Calculated results with some random noise added

Q: What does approximate HSE06 give for Li substituting for Mg adjacent to Al occupying one Mg site in rock-salt MgO?
A: The complex binding energy with E_F at the conduction band's bottom is 0.3 eV.

Task: estimate the approximate HSE06 result for Y at a site normally held by Zr with interstitial H as its nearest neighbour in monoclinic ZrO2.
Answer: energy lowering upon pairing, Y_Zr(-1) + H_i(+1) → Y_Zr–H_i(0) 0.55 eV

Task: estimate the approximate HSE06 result for the first-neighbour pair formed by P at a site normally held by Si and the P_Si substitutional defect in hafnon, HfSiO4.
Answer: reaction energy gain for P_Si(-1) + P_Si(-1) → P_Si–P_Si(-2) -0.33 eV

Task: estimate the approximate HSE06 result for As in place of one Si atom paired with substitutional As on the Si sublattice in low quartz (SiO2).
Answer: binding energy (attraction positive) for As_Si(+1) + As_Si(+1) → As_Si–As_Si(+2) -0.77 eV

Q: What does approximate HSE06 give for Ta at a site normally held by Hf and Al substituting for Hf side by side in HfZrO4 (Pc) (an ordered alloy) (remark: some electrons of Al_Hf–Ta_Hf(-4) may be the host's own; Al_Hf–Ta_Hf(-4) may not be converged; some electrons of Ta_Hf(-3) may be the host's own)?
A: The charge-conserving binding energy for Al_Hf(-1) + Ta_Hf(-3) → Al_Hf–Ta_Hf(-4) is -0.59 eV.

Task: estimate the approximate HSE06 result for Cl at a Se site next to a missing Se atom in zinc-blende ZnSe (remark: the host may rearrange around Cl_Se–v_Se(0)).
Answer: neutral-state association energy 0.48 eV

Task: estimate the approximate HSE06 result for the 1NN complex of Si substituting for Al with B substituting for Al in wurtzite AlN.
Answer: binding energy (positive if they attract) (between neutral defects) 0.34 eV

Task: estimate the approximate HSE06 result for a nearest-neighbor pair of the oxygen vacancy and substitutional carbon on the oxygen sublattice in α-Al2O3 (remark: C_O–v_O(+5) can rearrange into a lower defect; C_O–v_O(+5) may not be converged).
Answer: binding energy (positive if they attract) (C_O(+3) + v_O(+2) → C_O–v_O(+5)) -1.29 eV